Output of a DFT surrogate for materials that may not exist (not simulated directly)

formula; symmetry; system; method; result
LaNi2Te2; I4/mmm; (103) surface; ML-RPBE; H adsorption energy (RPBE) 0.2 eV
RhRuSe4; P2_1/c; (1 0 0) face; an ML model of the study of adsorption in HSE06+D4 (starting from r2SCAN+rVV10's structures); E_ads(O) from HSE06+D4 2.0 eV
Ni7CuSi8; P-1; (1 -1 0) face; ML-r2SCAN; H adsorption energy (r2SCAN) -0.6 eV
ScHfZr3C4Sb; P6_3mc; (11-20) face; an ML model of the study of adsorption in HSE06+D4 (starting from r2SCAN's structures); E_ads(S) from HSE06+D4 -3.0 eV
BaCo2V2O8; R-3; (10-17) face; ML-RPBE; H adsorption energy (RPBE) 0.1 eV
Nb3Si5As; C2; (1 1 1) face; an ML model of the study of adsorption in HSE06+D4 (starting from r2SCAN's structures); E_ads(H) from HSE06+D4 -0.5 eV
BaCaGe3; Cmcm; (1 0 0) face; ML-RPBE; H adsorption energy (RPBE) -0.1 eV
Sc5AlPb2; I4/mcm; (1 1 2) face; an ML model of the study of adsorption in HSE06 (starting from r2SCAN's structures); adsorption energy E_ads of S at the HSE06 level -3.8 eV
Ir6Zn5Ga; Immm; (0 0 1) face; ML-RPBE; ΔE_CH3* (RPBE) 0.8 eV
Lu4In2CoIr; C2/m; (0 0 1) face; ML-r2SCAN; F adsorption energy (r2SCAN) -3.0 eV
GeTeS4; P6_3/mmc; (10-11) face; ML-RPBE; H adsorption energy (RPBE) 0.0 eV
Mg2Hg; I4/mmm; (1 0 3) face; ML-r2SCAN; S adsorption energy (r2SCAN) -2.0 eV
SnRuAl2; Fm-3m; (1 1 0) face; ML-r2SCAN; Cl adsorption energy (r2SCAN) -1.4 eV
Rh2W3O12; Cmm2; (1 0 0) face; ML-RPBE; ΔE_CO* (RPBE) -1.8 eV
Sn2InO4; R-3m; (0001) surface; ML-RPBE; N adsorption energy (RPBE) 2.4 eV
ZrRh2Mg; P4/mmm; (111) surface; an ML model of the study of adsorption in HSE06+D4 (starting from r2SCAN's structures); E_ads(H) from HSE06+D4 -1.1 eV